Estimated by a model fitted to DFT

Q: What does ML-predicted r2SCAN+rVV10 give for Ba₅Ta₄O₁₅(0001)/Rb₂Se(111)?
A: The work of separation is 0.91 J/m^2.

Q: What does ML-predicted r2SCAN+rVV10 give for ZnSe(100)/RbAu(110)?
A: The work of separation is 0.82 J/m^2.

Task: estimate the ML-predicted r2SCAN+rVV10 result for ZrNi₃(101̄0)/cubic ZnS(100) (remark: this method failed a lab check: work of separation).
Answer: work of separation 2.2 J/m^2

Task: estimate the ML-predicted r2SCAN+rVV10 result for Ho(0001)/LaTe(100).
Answer: work of separation 1.4 J/m^2

Q: What does ML-predicted r2SCAN+rVV10 give for MoSi₂(101)/AlB2-type YSi₂(101̄1)?
A: The work of separation is 2.09 J/m^2.

Q: What does ML-predicted r2SCAN+rVV10 give for P21/m NbSe3(001) on P4/mmm K2PtCl4(001) (remark: this method failed a lab check: work of separation)?
A: The work of separation is 0.2 J/m^2.

Q: What does ML-predicted r2SCAN+rVV10 give for AlB2-type YSi₂(101̄0)/FePt(100)?
A: The work of separation is 4.1 J/m^2.

Q: What does ML-predicted r2SCAN+rVV10 give for In₄Te₃(010)/ZrS₃(001)?
A: The work of separation is 0.21 J/m^2.

Task: estimate the ML-predicted r2SCAN+rVV10 result for LaCd(100)/TaSi₂(101̄0).
Answer: work of separation 3.32 J/m^2

Q: What does ML-predicted r2SCAN+rVV10 give for fcc Co(111)/Ti₃Al(101̄0)?
A: The work of separation is 4.51 J/m^2.

Task: estimate the ML-predicted r2SCAN+rVV10 result for Nb₅Si₃(100)/TiAl(001).
Answer: work of separation 4.12 J/m^2

Task: estimate the ML-predicted r2SCAN+rVV10 result for AuSn₄(001)/ZnWO₄(110) (remark: this method failed a lab check: work of separation).
Answer: work of separation 0.68 J/m^2